{"formula": "a-Fe-B-Co-P (30 at.% B, 9 at.% Co and 5 at.% P, balance Fe)", "xc": "ML-r²SCAN", "remark": "a learned potential made the glass", "per-atom formation energy [eV atom⁻¹]": -0.05}
{"formula": "Mg15In", "sg": "P-6m2", "xc": "ML-r²SCAN", "ħω_p [eV]": 5.85}
{"formula": "O9SnSr2Ti3", "sg": "Pm", "case": "Br on the O site (BrO)", "xc": "ML-r2SCAN with HSE06 band edges", "remark": "further charges may be stable", "(1+/0) level relative to the valence band maximum [eV]": 2.35}
{"formula": "amorphous As46Sb32Se22", "xc": "an ML model of a learned potential", "density ρ [g/cm3]": 5.25}
{"formula": "Ba2MgAlSi2", "sg": "Ibam", "xc": "ML-r²SCAN", "ħω_p [eV]": 2.28}
{"formula": "monolayer GaSe/Au(110) interface", "xc": "ML-r2SCAN+rVV10 with HSE06 band edges", "remark": "this method failed a lab check", "Φ_Bn [eV]": 0.81}
{"formula": "Ru", "sg": "P63/mmc", "case": "isolated Ga solute atom", "xc": "ML-r²SCAN", "heat of solution with respect to the pure elemental solute [eV]": -0.06}
{"formula": "Zr5WO13", "sg": "P21/c", "xc": "ML-HSE", "estimated bandgap energy [eV]": 4.23}